triclinic Al2 Be1 Se2 Te2 (P1, No. 1); ML-r²SCAN+rVV10 and r²SCAN; largest piezoelectric energy harvesting (PEH) figure of merit: 0.18 GPa
tetragonal Al2 Cu1 Se4 (P4̄2m, No. 111); ML-DFT (r2SCAN); optical absorption per unit volume of a small spherical particle in water between 700 and 1350 nm: 17.9 μm²/μm³